Surrogate-model predictions

ML-r²SCAN+rVV10 gives the Ti (0001)/SrZnO$_2$ (001) interface (remark: this method failed a lab check: work of separation) a W$_{sep}$ of 3.99 J/m2. ML-r²SCAN+rVV10 predicts that P4/mcc TaTe4(100) on Pm-3m Ti3AlC(100) has a W$_{sep}$ of 1.52 J/m2. ML-r²SCAN+rVV10 gives Fm-3m CaS(100) on C2/m Gd3BiO3(20-1) a W$_{sep}$ of 0.76 J/m2. ML-r²SCAN+rVV10 gives the HfRu (111)/NbAs (101) interface a W$_{sep}$ of 3.64 J/m2. ML-r²SCAN+rVV10 predicts that the Be (0001)/TiRu (110) interface has a W$_{sep}$ of 4.12 J/m2. ML-r²SCAN+rVV10 gives Fm-3m Ni(111) on Pnma LaBO3(100) (remark: this method failed a lab check: work of separation) a W$_{sep}$ of 1.33 J/m2. ML-r²SCAN+rVV10 predicts that the ScSi (010)/LiTl (100) interface has a W$_{sep}$ of 1.44 J/m2. ML-r²SCAN+rVV10 gives Pmmn Cu3Al(021) on Fm-3m ScSb(100) a W$_{sep}$ of 1.74 J/m2.